Learned estimates of DFT results for known or invented materials

AuGeAs (space group C2), Si on As's site, in the growth that favours it most by ML-r2SCAN with HSE06 band edges (remark: further charges may be stable) -> formation energy with the Fermi level at midgap 0.48 eV
CdZrO3 (space group I4/mcm), Zr vacancy, in the growth that favours it most by ML-r2SCAN with HSE06 band edges (remark: further charges may be stable) -> formation energy with the Fermi level at midgap 4.12 eV
MgF2 (space group P42/mnm), interstitial Al, in the growth that favours it most by ML-r2SCAN with HSE06 band edges (remark: further charges may be stable) -> formation energy with the Fermi level at midgap 0.61 eV
silver copper scandium telluride AgCuSc2Te4 (space group I-4, tetragonal), Te interstitial, in the growth regime where the defect forms most readily by ML-r2SCAN+rVV10 with HSE06 band edges (remark: further charges may be stable) -> formation energy with the Fermi level at midgap 1.30 eV
Au32TeS15 (space group P-43m, cubic), I substituting for S, in the growth regime where the defect forms most readily by ML-r2SCAN+rVV10 with HSE06 band edges (remark: further charges may be stable) -> formation energy with the Fermi level at midgap 1.30 eV
BaLa2ZnO5 (space group I4/mcm), interstitial Ge, in the growth that favours it most by ML-r2SCAN with HSE06 band edges (remark: further charges may be stable) -> formation energy with the Fermi level at midgap 3.86 eV
copper indium gallium selenide Cu3In2GaSe6 (space group C2, monoclinic), Fe substituting for Ga, in the growth regime where the defect forms most readily by ML-r2SCAN with HSE06 band edges (remark: further charges may be stable) -> formation energy with the Fermi level at midgap 0.16 eV
GeSi3 (space group P-4m2, tetragonal), Sn substituting for Ge, in the growth regime where the defect forms most readily by ML-r2SCAN with HSE06 band edges (remark: further charges may be stable) -> formation energy with the Fermi level at midgap 0.52 eV